Formula & Symmetry & Theory & vib. free energy (1000 K) [meV/atom] \\
\hline
Nb6Sb3ClO18F2 & P-1 & ML-r2SCAN+rVV10 & -233 \\
TlCs$_3$F$_6$ & Ccc2 & ML-r2SCAN meta-GGA & -467 \\
InPdBa$_6$ & C2/m & ML-r2SCAN meta-GGA & -643 \\
Fe3Lu5O12 & Ia-3d & ML-r2SCAN meta-GGA & -244 \\
Li$_2$BaGeSe$_2$S$_2$ & C2 & ML-r2SCAN+rVV10 & -374 \\
SrBa$_2$AsN$_2$F$_{15}$ & P1 & ML-r2SCAN meta-GGA & -301 \\
ordered BeSnAs$_{1.5}$P$_{0.5}$ & C2 & ML-r2SCAN+rVV10 & -313 \\
rubidium tellurate & Pnma & ML-r2SCAN meta-GGA & -374 \\
K$_2$ThN$_6$O$_{18}$ & P2$_1$/c & ML-r2SCAN meta-GGA & -192 \\
Sn$_2$Ni$_2$VY & Pmn2$_1$ & ML-r2SCAN meta-GGA & -379 \\
Ag$_{28}$CrTl$_3$H$_{36}$F$_{12}$ & R$\bar{3}$ & ML-r2SCAN+U & -246 \\
O$_4$S$_4$ & Ia$\bar{3}$ & ML-r2SCAN+rVV10 & -248 \\
W26S53 & P1 & ML-r2SCAN+rVV10 & -274 \\
ordered Ba$_{0.5}$Ca$_{0.5}$CuSeF & P4mm & ML-r2SCAN meta-GGA & -432 \\
ordered K$_{0.5}$Li$_{1.5}$TiF$_6$ & P312 & ML-r2SCAN meta-GGA & -267 \\
PtSn3O5 & P21/c & ML-r2SCAN+rVV10 & -260 \\
VNaO$_2$ & C2/m & ML-r2SCAN+U & -201 \\
BaCuO2 & Cmcm & ML-r2SCAN meta-GGA & -315 \\
CuSeO$_4$·H$_2$O & P$\bar{1}$ & ML-r2SCAN meta-GGA & -115 \\
Au$_5$MgP & P4/mmm & ML-r2SCAN meta-GGA & -523 \\
WO$_8$P$_2$ & C2/m & ML-r2SCAN+rVV10 & -141 \\
Ni$_2$PaO$_7$As & Cm & ML-r2SCAN+U & -225 \\
WCrO$_3$ & P2$_1$/c & ML-r2SCAN+U & -206 \\
HfY$_2$Te$_5$ & Pnma & ML-r2SCAN meta-GGA & -498 \\